Predictions of a model fitted to DFT for possibly hypothetical materials:

With ML-HSE06, we obtain for monoclinic Mg10VO12 (space group C2, monoclinic) a predicted band gap of 2.95 eV. With ML-r²SCAN+rVV10, we obtain for hexagonal MnBi(10-10) grown on L12 Ni3Si(110) (remark: this method failed a lab check) a work of separation (WoS) of 2.77 J m⁻². Calculations on 1L PdSe2 on an Au(110) electrode with ML-r²SCAN+rVV10 with HSE06 band edges (remark: this method failed a lab check) yield an electron Schottky barrier of 0.80 eV. With ML-r2SCAN, we obtain for triclinic Ba3EuMgF10 (space group P1, triclinic) a predicted band gap of 1.02 eV. With ML-r²SCAN+rVV10 on a learned potential's paths, we obtain for Ba vacancy migration in tetragonal Ba4SnO5 (space group I4, tetragonal) (ion charge: 2, path: the easiest) a barrier height for migration of 1.01 eV. With ML-r²SCAN+rVV10 with HSE06 band edges, we obtain for cubic Na2S(111) covered by tetragonal NbP(001) (remark: this method failed a lab check) an electron Schottky barrier of 0.02 eV. Calculations on Si incorporated on the Sb sublattice in tetragonal Zr2Pt2GaSb (space group I-42d, tetragonal) with ML-r²SCAN with HSE06 band edges (remark: further charges may be stable) yield a trap level E_t − E_v (0/-) of 0.03 eV. Calculations on rhombohedral Hf3Zn2 (space group R-3m, rhombohedral) with ML-r²SCAN+rVV10 yield a bulk modulus of 120 GPa. With ML-r2SCAN, we obtain for PbP2O6 (space group P21/c) a ΔE_f of -2.16 eV atom⁻¹. Calculations on Sr2Cu4ZnSi3 (space group P-4m2) with ML-r2SCAN yield a Drude plasma energy ħΩ_p of 5.06 eV. With ML-r²SCAN+rVV10 with HSE06 band edges, we obtain for a triclinic In4Sn3O12(100)/cubic Si(111) junction, lattice match 2 a barrier height for holes going from In4Sn3O12 to Si of -2.67 eV. Calculations on V2Fe3Ge2 (space group R3m) (at 300 K) with ML-r2SCAN yield an isotopically pure lattice thermal conductivity of 20.7 W/m-K. With ML-r²SCAN+rVV10, we obtain for orthorhombic NiSi(001) grown on trigonal Pr2O2Se(0001) (remark: this method failed a lab check) a work of separation (WoS) of 1.62 J m⁻². Calculations on the GaAs/InxGa1−xP (x = 0.375) heterojunction grown on Zn0.75Cd0.25Se(001) with ML-HSE06 + SOC (remark: this method failed a lab check) yield a barrier height for holes going from GaAs to In0.375Ga0.625P of 0.39 eV. With ML-HSE06, we obtain for tetragonal InCrSbTe6 (space group P4_2nm, tetragonal) a predicted band gap of 0.00 eV. With ML-r²SCAN with HSE06 band edges, we obtain for F on Se's site in CuInZrSe3 (space group Cmcm) (in the growth that favours it most) (remark: further charges may be stable) a defect formation energy at mid-gap of 0.95 eV. Calculations on PdIn31Ga32 (space group Pna21) with ML-r²SCAN+rVV10 yield a bulk modulus of 55 GPa. With ML-r²SCAN+rVV10, we obtain for amorphous Si-Ge-Te-O (cation ratio Si:Ge:Te = 89:6:5) (remark: a learned potential made the glass) a formation energy per atom (E_form) of -2.82 eV atom⁻¹. Calculations on monoclinic Na4InBr5 (space group C2/m, monoclinic) with ML-r²SCAN+rVV10 yield a hole effective mass of 1.64 m_0. With ML-r²SCAN with HSE06 band edges, we obtain for RhAs on BP(001) (remark: this method failed a lab check) an electron Schottky barrier of 1.27 eV. With ML-r2SCAN, we obtain for K2Pt(CO3)2 (space group C2/m) a ΔE_f of -1.48 eV atom⁻¹. Calculations on Cu and Rh on each other's sites in Rh3CuB2 (space group Ibam) (charge: 0) with ML-r2SCAN yield a site-exchange energy for two neighboring atoms of 0.80 eV. Calculations on an a-Nb0.7Al0.3O2.2 gate dielectric on 1L MoS2 with ML-r²SCAN with hybrid band edges (remark: a learned potential made the glass; this method failed a lab check) yield an electron barrier height of 0.73 eV. With ML-HSE06 + SOC, we obtain for the AlxGa1−xSb (x = 0.1875)/Al0.4375Ga0.5625As0.3125Sb0.6875 heterojunction grown on InP(001) (remark: this method failed a lab check) a barrier height for holes going from Al0.1875Ga0.8125Sb to Al0.4375Ga0.5625As0.3125Sb0.6875 of 0.38 eV.